Output of a DFT surrogate for known or invented materials

We ran ML-r²SCAN on Nb-La-Ti-O glass (cation ratio Nb:La:Ti = 51:27:22) (remark: a learned potential made the glass) and found that its static relative permittivity is 24.6.